ML estimates for real and hypothetical materials (not calculations).

MgIn2S4 in Cmcm; ML-r²SCAN, quasi-harmonic to first order; mean linear thermal expansion at 300 K by r2SCAN 11.0 10⁻⁶/K
GaB2 in P6/mmm; ML-r²SCAN, quasi-harmonic to first order; mean linear thermal expansion at 300 K by r2SCAN 15.2 10⁻⁶/K
orthorhombic FeTaO4 in Pca21, No. 29; ML-DFT-r2SCAN; mean linear thermal expansion at 300 K 5.6 ppm/K
Y6Zr2Ti7P12 in Pmm2; ML-DFT-r2SCAN; mean linear thermal expansion at 300 K 8.9 ppm/K